Approximate values: calculated results with some random noise added.

Density functional theory with approximate DFT-HSE06 puts the binding energy (energy released on pairing) for EF at the CBM for the O-C pair (ON–CN) in wurtzite GaN (P6_3mc, #186) at 1.14 eV.
Going by approximate DFT-r2SCAN, the binding energy (energy released on pairing) for (C(Ga)-S(N))^•• formed from C(Ga)^• + S(N)^• for the S-C pair (SN–CGa) in wurtzite GaN should be about 0.58 eV.
When the F-Y pair (F(i)–Y(Hf)) in monoclinic HfO2 (remark: Y_Hf–F_i(+1) can rearrange into a lower defect; Y_Hf–F_i(+1) is lower with its parts further apart; the host may rearrange around Y_Hf–F_i(+1); a lower state of Y_Hf–F_i(+1) may be missing; Y_Hf–F_i can rearrange into a lower defect; F_i(+1) can rearrange into a lower defect; F_i can rearrange into a lower defect) is treated with approximate DFT-HSE06, the binding energy (energy released on pairing) for (Y(Hf)-F(i))^• formed from Y(Hf)^× + F(i)^• is 0.51 eV.
In approximate DFT-r2SCAN, the binding energy (energy released on pairing) for (N(O)-Sn(Si))^× formed from N(O)^× + Sn(Si)^× associated with the Sn-N pair (SnSi–NO) in alpha-quartz O2Si (P3_221, #154) is about 0.1 eV.
